Values estimated by a neural network for possibly hypothetical materials (not simulated directly).

[ML-r2SCAN] V3Te5Pd2S2 (space group P4/mmm, no. 123): largest spin moment within a sphere = 1.43 μB
[ML-r2SCAN] BaNi3Ge2 (space group P6_3/mmc, no. 194): largest spin moment within a sphere = 0.39 μB
[ML-r2SCAN] Sr2MnMg3Ge4 (space group P-4m2, no. 115): largest spin moment within a sphere = 4.09 μB
[ML-r2SCAN+U] AlFeCu2Si4O13 (space group P2_1/m, no. 11): largest spin moment within a sphere = 3.97 μB
[ML-r2SCAN] Ti2Zn3Ni2Pd2Au2 (space group P2/m, no. 10): largest spin moment within a sphere = 0.46 μB
[ML-r2SCAN] ScSnFeCo (space group F-43m, no. 216): largest spin moment within a sphere = 2.36 μB
[ML-r2SCAN] Sc3Cu2Al (space group P4/mmm): largest spin moment within a sphere = 0.21 μB
[ML-r2SCAN] TaMn2Rh3 (space group P4/mmm, no. 123): largest spin moment within a sphere = 3.99 μB
[ML-r2SCAN+U] La2NiSnO6 (space group P3m1): largest spin moment within a sphere = 1.70 μB
[ML-r2SCAN] Co2Ta9Se6 (space group P-62m): largest spin moment within a sphere = 0.89 μB
[ML-r2SCAN] K2MgMnAu2S4 (space group P-1, no. 2): largest spin moment within a sphere = 4.02 μB
[ML-r2SCAN] Ti2Mn17 (space group Cm): largest spin moment within a sphere = 3.64 μB
[ML-r2SCAN] Au3FeSi4 (space group Pm, no. 6): largest spin moment within a sphere = 1.42 μB
[ML-r2SCAN] Sc2Fe3 (space group Cmce, no. 64): largest spin moment within a sphere = 2.54 μB
[ML-r2SCAN+rVV10] KLiMnTe2 (space group I-4m2, no. 119): largest spin moment within a sphere = 4.31 μB
[ML-r2SCAN+U] Mg3AlNi5O11 (space group C2, no. 5): largest spin moment within a sphere = 1.73 μB
[ML-r2SCAN] Fe2TaCo (space group Fm-3m, no. 225): largest spin moment within a sphere = 2.19 μB
[ML-r2SCAN] MnRh5Ir2 (space group I4/mmm, no. 139): largest spin moment within a sphere = 3.75 μB
[ML-r2SCAN] MnMo4S8 (space group P6_3/mmc, no. 194): largest spin moment within a sphere = 4.03 μB
[ML-r2SCAN] MnCrSi (space group P3m1, no. 156): largest spin moment within a sphere = 2.26 μB
[ML-r2SCAN+U] RbCuAsO4 (space group Cmce): largest spin moment within a sphere = 0.70 μB
[ML-r2SCAN] Ta2MoB6 (space group P6/mmm, no. 191): largest spin moment within a sphere = 0.44 μB
[ML-r2SCAN] TaV4Sc3 (space group Pmmm, no. 47): largest spin moment within a sphere = 1.87 μB
[ML-r2SCAN] MnPtS4 (space group Imma, no. 74): largest spin moment within a sphere = 2.94 μB
[ML-r2SCAN] Ca12Co5Zn (space group Immm): largest spin moment within a sphere = 1.74 μB
[ML-r2SCAN] VAs2Pd (space group P4/mmm, no. 123): largest spin moment within a sphere = 1.41 μB
[ML-r2SCAN] Cu2PdSi (space group I-4m2, no. 119): largest spin moment within a sphere = 0.28 μB
[ML-r2SCAN] SbRu5Ga4 (space group P4/mmm, no. 123): largest spin moment within a sphere = 0.35 μB
[ML-r2SCAN] CrNi2Sn (space group I-4m2, no. 119): largest spin moment within a sphere = 3.21 μB
[ML-r2SCAN+U] NiZnMnF6 (space group P-31c, no. 163): largest spin moment within a sphere = 4.30 μB
[ML-r2SCAN] Fe2In3Ir5 (space group C2/m, no. 12): largest spin moment within a sphere = 3.32 μB
[ML-r2SCAN] Lu2MnInC (space group P4/mmm, no. 123): largest spin moment within a sphere = 3.19 μB